Estimates, from a fitted model

Columns: ML-estimated coefficient of linear thermal expansion [10⁻⁶/K]; ML-estimated thermal conductivity λ [W/mK]; ML-estimated formation enthalpy [eV per atom]
N3Na2O11Rb2Tm, 31.5, 1.01, -1.43
Cs0.85Ag0.15TmO2, 13.0, 1.12, -2.98
As2Cu3Na3, 33.1, 1.85, -0.34
P0.85N0.15, 8.3, 14.1, -0.02
CsBe13, 11.4, 42.8, 0.07
KCe0.7Nd0.3S2, 16.0, 1.65, -2.13
Er2O6W, 7.1, 2.82, -3.28
CaCsKO2, 22.1, 1.49, -2.08
La0.3Ho0.7, 9.8, 8.6, -0.06
AgInS4Zn2, 6.7, 2.19, -0.76
CuRh, 11.5, 59, 0.03
Ca3Ge4O11, 8.3, 5.7, -2.55
CLi2Nb2Ni3O11, 12.2, 2.40, -2.13
Na2O6WZn2, 13.3, 2.04, -2.05
CHf2O, 7.6, 35.2, -2.05
I41/amd DyTaS4, 9.3, 1.89, -1.59
Mn0.5Mg0.5Ag0.95Sb, 17.5, 4.63, -0.18
Y6GaSiC4, 9.2, 5.7, -0.67
Y3AlO6, 9.4, 4.77, -3.84
YbGaPb, 18.2, 13.5, -0.50
Mg2SnH6, 17.5, 3.16, -0.06
Ta0.6W0.4Si, 7.7, 18.0, -0.42
TiSiO4, 4.9, 6.1, -3.20
Ca8N, 23.7, 31.2, -0.35